| Crystal | Method | Remark | Density [g/cm³] |
|---|---|---|---|
| amorphous Zr35Ga28W21Al16 oxide | ML-r²SCAN+rVV10 | a learned potential made the glass | 5.3 |
| glassy Al19Hf14Si12W55 | ML-DFT-r2SCAN | a learned potential made the glass | 13.7 |
| As69Ge13S18 glass | ML-r²SCAN+rVV10 | a learned potential made the glass | 4.3 |
| amorphous Ta47Ge21Zr21Te11 oxide | ML-r²SCAN+rVV10 | a learned potential made the glass | 6.2 |
| TiO₂-Al₂O₃ glass (molar ratio 81:19) | ML-r²SCAN+rVV10 | a learned potential made the glass | 3.7 |
| amorphous Sn50Si30Zn20 oxide | ML-r²SCAN+rVV10 | a learned potential made the glass | 5.1 |
| amorphous Fe53B28Co8Ta11 | ML-DFT-r2SCAN | a learned potential made the glass | 9.0 |
| glassy Ba49Ga19Ge32 | ML-r²SCAN+rVV10 | a learned potential made the glass | 4.9 |
| Ti0.57Ta0.28Te0.11Nb0.04O2.16 glass | ML-r²SCAN+rVV10 | a learned potential made the glass | 5.4 |
| Sn0.43Ga0.26In0.18Zr0.13O1.78 glass | ML-r²SCAN+rVV10 | a learned potential made the glass | 6.2 |
| In0.47Hf0.32Sn0.13W0.08O1.845 glass | ML-r²SCAN+rVV10 | a learned potential made the glass | 7.7 |
| As5Bi8Se52Te35 glass | ML-r²SCAN+rVV10 | a learned potential made the glass | 5.2 |
| Ta0.64Sc0.27Ge0.09O2.185 glass | ML-r²SCAN+rVV10 | a learned potential made the glass | 6.7 |
| amorphous Ag36P4Te60 | ML-r²SCAN+rVV10 | a learned potential made the glass | 7.0 |
| Ti0.78La0.22O1.89 glass | ML-r²SCAN+rVV10 | a learned potential made the glass | 4.6 |
| Sc0.72Ta0.28O1.78 glass | ML-r²SCAN+rVV10 | a learned potential made the glass | 5.5 |
| amorphous As24Bi30Se46 | ML-r²SCAN+rVV10 | a learned potential made the glass | 5.9 |
| Al0.57Y0.3Ti0.13O1.565 glass | ML-r²SCAN+rVV10 | a learned potential made the glass | 4.0 |
| amorphous Ni63Si20Ta17 | ML-DFT-r2SCAN | a learned potential made the glass | 10.2 |
| Ta0.54Ge0.46O2.27 glass | ML-r²SCAN+rVV10 | a learned potential made the glass | 5.9 |
| amorphous Zr23Ta35Ca28Ti14 | ML-DFT-r2SCAN | a learned potential made the glass | 6.6 |
| Pb0.74Al0.26O1.13 glass | ML-r²SCAN+rVV10 | a learned potential made the glass | 7.3 |
| Ga0.76Nb0.24O1.74 glass | ML-r²SCAN+rVV10 | a learned potential made the glass | 4.9 |
| Al0.47Zn0.29Sn0.13Ga0.11O1.42 glass | ML-r²SCAN+rVV10 | a learned potential made the glass | 4.6 |
| B0.5Ta0.28Si0.22O1.89 glass | ML-r²SCAN+rVV10 | a learned potential made the glass | 3.9 |
| As43Ge13Se44 glass | ML-r²SCAN+rVV10 | a learned potential made the glass | 4.4 |
| glassy Co70W18Zr12 | ML-DFT-r2SCAN | a learned potential made the glass | 10.9 |
| amorphous Si38P37Ni25 oxide | ML-r²SCAN+rVV10 | a learned potential made the glass | 2.7 |
| Ba15Sb12Se73 glass | ML-r²SCAN+rVV10 | a learned potential made the glass | 4.9 |
| Al0.64Ta0.36O1.86 glass | ML-r²SCAN+rVV10 | a learned potential made the glass | 5.4 |
| Ca0.53Sn0.31Mg0.16O1.31 glass | ML-r²SCAN+rVV10 | a learned potential made the glass | 4.3 |
| amorphous Hf45Si31Ir24 oxide | ML-r²SCAN+rVV10 | a learned potential made the glass | 6.8 |